Surrogate-model predictions

4H-silicon carbide (space group P6_3mc, hexagonal), N–Sb complex (NC–SbSi) by ML-HSE06 → association energy (> 0 is attractive) for (N(C)–Sb(Si))⁺¹ from N(C)⁺¹ + Sb(Si)⁺¹ + e⁻ 0.27 eV
HfO2 (space group Pca21), Al on Hf's site next to interstitial Fe by surrogate HSE06 → association energy (> 0 is attractive) for neutral defects 3.54 eV
zinc-blende InP (space group F-43m), Ga on In's site next to P on In's site by ML-HSE06 → association energy (> 0 is attractive) for neutral defects 0.09 eV
HfZrO4 (space group Pc), In on Zr's site next to Mg on Hf's site, an ordered alloy by surrogate HSE06 → association energy (> 0 is attractive) for (In(Zr)–Mg(Hf))⁺¹ from In(Zr)⁰ + Mg(Hf)⁺¹ 0.9 eV
monoclinic zirconia (space group P2_1/c, monoclinic), Nb–Cu complex (Nb(Zr)–Cu(i)) by ML-predicted HSE06 → association energy (> 0 is attractive) for (Nb(Zr)–Cu(i))⁺³ from Nb(Zr)⁺¹ + Cu(i)⁺² -0.24 eV
θ-alumina (space group C2/m, monoclinic), S–vacancy complex (SO–VO) by surrogate HSE06 → association energy (> 0 is attractive) for neutral defects 0.29 eV
monoclinic gallium oxide, B–Ca complex (BGa–CaGa) by ML-predicted HSE06 → association energy (> 0 is attractive) for neutral defects 0.91 eV
2H-aluminum nitride, Mg–Sn complex (MgAl–SnAl) by ML-estimated HSE06 → association energy (> 0 is attractive) for (Mg(Al)–Sn(Al))⁰ from Mg(Al)⁻¹ + Sn(Al)⁺¹ 0.56 eV